Properties predicted by machine learning for known or invented materials (not calculations)

| Compound | Method | ΔG_seg (bulk → GB) [eV] |
|---|---|---|
| solid solution of vanadium in ruthenium at a temperature of 450 K | ML-r²SCAN | -0.18 |
| solid solution of carbon in molybdenum at a temperature of 900 K | ML-r²SCAN | -2.19 |
| solid solution of technetium in platinum at a temperature of 600 K | ML-r²SCAN | 0.01 |
| solid solution of antimony in silver at a temperature of 700 K | ML-r²SCAN | -0.16 |
| solid solution of iron in platinum at a temperature of 800 K | ML-r²SCAN | 0.09 |
| solid solution of fluorine in silver at a temperature of 550 K | ML-r²SCAN | -0.62 |
| solid solution of lanthanum in palladium at a temperature of 900 K | ML-r²SCAN | -0.88 |
| solid solution of cobalt in rhodium at a temperature of 900 K | ML-r²SCAN | -0.18 |
| solid solution of bromine in tantalum at a temperature of 800 K | ML-r²SCAN | -1.53 |
| solid solution of gold in iridium at a temperature of 450 K | ML-r²SCAN | -0.73 |
| solid solution of niobium in aluminum at a temperature of 550 K | ML-r²SCAN | -0.38 |
| solid solution of fluorine in copper at a temperature of 500 K | ML-r²SCAN | -0.97 |
| solid solution of indium in tantalum at a temperature of 650 K | ML-r²SCAN | -0.35 |
| solid solution of carbon in ruthenium at a temperature of 600 K | ML-r²SCAN | -1.07 |
| solid solution of thallium in nickel at a temperature of 900 K | ML-r²SCAN | -0.96 |
| solid solution of ruthenium in iridium at a temperature of 900 K | ML-r²SCAN | -0.06 |
| solid solution of tin in silver at a temperature of 900 K | ML-r²SCAN | -0.13 |
| solid solution of iodine in copper at a temperature of 650 K | ML-r²SCAN | -1.28 |
| solid solution of gold in copper at a temperature of 850 K | ML-r²SCAN | -0.32 |
| Rh in Ti at 400 K | ML-r²SCAN | -0.51 |
| solid solution of potassium in silver at a temperature of 450 K | ML-r²SCAN | -0.88 |
| solid solution of zinc in aluminum at a temperature of 500 K | ML-r²SCAN | -0.16 |
| solid solution of manganese in nickel at a temperature of 500 K | ML-r²SCAN | -0.22 |
| solid solution of rhenium in palladium at a temperature of 400 K | ML-r²SCAN | -0.19 |
| solid solution of rhenium in tantalum at a temperature of 450 K | ML-r²SCAN | -0.17 |
| solid solution of carbon in aluminum at a temperature of 900 K | ML-r²SCAN | -0.45 |
| solid solution of zirconium in cobalt at a temperature of 600 K | ML-r²SCAN | -0.99 |
| Ge in Cu at 450 K | ML-r²SCAN | -0.40 |
| solid solution of ruthenium in aluminum at a temperature of 700 K | ML-r²SCAN | -0.48 |
| Mo in Ru at 800 K | ML-r²SCAN | -0.15 |
| solid solution of titanium in palladium at a temperature of 450 K | ML-r²SCAN | -0.03 |
| Rh in Cu at 650 K | ML-r²SCAN | -0.13 |